Estimates for ideal, clean interfaces

## trigonal Co2AlSi2 (11-20) on top of hexagonal Ru7B3 (11-20)
surrogate r²SCAN+rVV10 results
ideal work of separation: 4.5 J m⁻²